# ML estimates for real and hypothetical materials (not calculations)

CaO<sub>2</sub>Zr<sub>2</sub> [I4/mmm, no. 139] / ML-r2SCAN / reflectance (633 nm): 39.3 %
GeHf<sub>7</sub>N<sub>7</sub>Sc<sub>14</sub>Sn<sub>7</sub>Sr<sub>6</sub> [P3m1, no. 156] / ML-r2SCAN / reflectance (633 nm): 43.8 %
AgGa<sub>4</sub>Ir<sub>3</sub>Mg<sub>2</sub> [P-4m2, no. 115] / ML-r2SCAN / reflectance (633 nm): 61.9 %
Cr<sub>3</sub>ScY<sub>2</sub> [R-3m, no. 166] / ML-r2SCAN / reflectance (633 nm): 51.0 %
AlPd<sub>4</sub>Rh<sub>5</sub> [P4/mmm, no. 123] / ML-r2SCAN / reflectance (633 nm): 75.1 %
Au<sub>4</sub>Ba<sub>3</sub>Mg<sub>2</sub>Os<sub>2</sub> [P-3m1, no. 164] / ML-r2SCAN / reflectance (633 nm): 53.2 %
ZrPd4Zn3 [P4/mmm] / ML-r2SCAN / reflectance (633 nm): 51.6 %
GaIn<sub>2</sub>Y [I4/mmm, no. 139] / ML-r2SCAN / reflectance (633 nm): 71.6 %
Fe<sub>6</sub>Pd<sub>5</sub>Y [Immm, no. 71] / ML-r2SCAN / reflectance (633 nm): 59.3 %
As<sub>2</sub>CrNiSr [I-4m2, no. 119] / ML-r2SCAN / reflectance (633 nm): 38.4 %
Ag<sub>2</sub>AuCa<sub>3</sub> [P-3m1, no. 164] / ML-r2SCAN / reflectance (633 nm): 59.3 %
Al<sub>4</sub>Ir<sub>2</sub>Y<sub>3</sub> [C2/m, no. 12] / ML-r2SCAN / reflectance (633 nm): 55.0 %
Ag<sub>5</sub>Ga<sub>12</sub>P<sub>2</sub> [R-3m, no. 166] / ML-r2SCAN / reflectance (633 nm): 72.9 %
Au<sub>5</sub>Fe<sub>2</sub>Pd<sub>19</sub>Te<sub>2</sub> [P4/mmm, no. 123] / ML-r2SCAN / reflectance (633 nm): 66.6 %
BCo<sub>2</sub>Ga [R3m, no. 160] / ML-r2SCAN / reflectance (633 nm): 51.2 %
Ge<sub>3</sub>IrMg<sub>16</sub>Zn<sub>12</sub> [Cmcm, no. 63] / ML-r2SCAN / reflectance (633 nm): 74.7 %
Ba<sub>2</sub>Ga<sub>3</sub>Ge<sub>4</sub>In [P-4m2, no. 115] / ML-r2SCAN / reflectance (633 nm): 56.0 %
VCo6Ge [P4/mmm] / ML-r2SCAN / reflectance (633 nm): 65.1 %
AuIr<sub>2</sub>La<sub>2</sub> [P4/mbm, no. 127] / ML-r2SCAN / reflectance (633 nm): 56.7 %
Ag<sub>7</sub>Ge<sub>5</sub>Ta<sub>6</sub> [R-3, no. 148] / ML-r2SCAN / reflectance (633 nm): 52.9 %
La<sub>4</sub>Te<sub>3</sub>Ti [P-6m2, no. 187] / ML-r²SCAN+rVV10 / reflectance (633 nm): 39.9 %
In<sub>4</sub>LaPt<sub>2</sub> [C2, no. 5] / ML-r2SCAN / reflectance (633 nm): 59.1 %
AuCu<sub>2</sub>Y<sub>4</sub>Zn [R-3m, no. 166] / ML-r2SCAN / reflectance (633 nm): 46.1 %
Al<sub>15</sub>AuPd<sub>5</sub>Pt<sub>4</sub> [I4mm, no. 107] / ML-r2SCAN / reflectance (633 nm): 61.1 %